Estimated by a model fitted to DFT

| Formula | Space group | System | Functional | Result |
|---|---|---|---|---|
| zinc blende BAs | - | hafnium on the boron site complexed with yttrium on the boron site (HfB–YB) | ML-predicted hybrid DFT (HSE06) | binding energy for Hf$_{\mathrm{B}}^{•}$ + Y$_{\mathrm{B}}^{×}$ → (Hf$_{\mathrm{B}}$–Y$_{\mathrm{B}}$)$^{•}$ (> 0 is attractive) 0.08 eV |
| baddeleyite-type HfO$_{2}$ | - | silicon on the hafnium site complexed with a lithium interstitial defect (Si$_{\mathrm{Hf}}$–Li$_{\mathrm{i}}$) | surrogate hybrid DFT (HSE06) | binding energy for E$_{F}$ at midgap (> 0 is attractive) 0.9 eV |
| anatase TiO$_{2}$ | - | molybdenum on the titanium site complexed with a vacancy on the oxygen sublattice (MoTi–VO) | ML-estimated hybrid DFT (HSE06) | binding energy for neutral defects (> 0 is attractive) 0.15 eV |
| InGaZnO$_{4}$ | P2/m, #10 | calcium on the indium site complexed with zirconium on the zinc site (CaIn–ZrZn), an ordered alloy | ML-estimated hybrid DFT (HSE06) | binding energy for E$_{F}$ at the CBM (> 0 is attractive) 0.7 eV |
| ZrSiO4 | I41/amd | Na on Si's site next to Re on Zr's site | estimated hybrid DFT (HSE06) | binding energy for Na$_{\mathrm{Si}}^{×}$ + Re$_{\mathrm{Zr}}^{•••}$ → (Na$_{\mathrm{Si}}$–Re$_{\mathrm{Zr}}$)$^{•••}$ (> 0 is attractive) 0.47 eV |
| cubic diamond (C) | - | substitutional gold complexed with substitutional nitrogen (AuC–NC) | surrogate hybrid DFT (HSE06) | binding energy for neutral defects (> 0 is attractive) 5.07 eV |
| 4H-SiC | P6$_{3}$mc, #186 | hydrogen on the carbon site complexed with phosphorus on the silicon site (HC–PSi) | ML-estimated hybrid DFT (HSE06) | binding energy for E$_{F}$ at the CBM (> 0 is attractive) 1.87 eV |
| HfSiO$_{4}$ | I4$_{1}$/amd, #141 | potassium on the hafnium site complexed with sodium on the hafnium site (KHf–NaHf) | estimated hybrid DFT (HSE06) | binding energy for K$_{\mathrm{Hf}}^{×}$ + Na$_{\mathrm{Hf}}$′ → (K$_{\mathrm{Hf}}$–Na$_{\mathrm{Hf}}$)′ (> 0 is attractive) 1.46 eV |
| zinc-blende SiGe | F-43m | Lu on Si's site next to interstitial Ni, an ordered alloy | surrogate hybrid DFT (HSE06) | binding energy for Lu$_{\mathrm{Si}}$′ + Ni$_{\mathrm{i}}^{×}$ → (Lu$_{\mathrm{Si}}$–Ni$_{\mathrm{i}}$)′ (> 0 is attractive) 0.28 eV |
| bixbyite In2O3 | Ia-3 | Mo on In's site next to interstitial K | estimated hybrid DFT (HSE06) | binding energy for Mo$_{\mathrm{In}}^{•}$ + K$_{\mathrm{i}}^{•}$ → (Mo$_{\mathrm{In}}$–K$_{\mathrm{i}}$)$^{••}$ (> 0 is attractive) -0.3 eV |
| rhombohedral LaAlO$_{3}$ | R$\bar{3}$c, #167 | calcium on the lanthanum site complexed with niobium on the aluminum site (CaLa–NbAl) | ML-hybrid DFT (HSE06) | binding energy for Ca$_{\mathrm{La}}$′ + Nb$_{\mathrm{Al}}^{×}$ → (Ca$_{\mathrm{La}}$–Nb$_{\mathrm{Al}}$)′ (> 0 is attractive) 0.14 eV |
| c-Si | - | substitutional silver complexed with substitutional boron (AgSi–BSi) | ML-estimated hybrid DFT (HSE06) | binding energy for neutral defects (> 0 is attractive) 0.8 eV |